According to ML-HSE06, CaSn<sub>7</sub>(SCN)<sub>8</sub>F<sub>8</sub> (space group Cm) has an ε<sub>inf</sub> of 3.79.
According to ML-LDA, BaLaScZrO<sub>6</sub> (space group C2/m) has an ε<sub>inf</sub> of 4.69.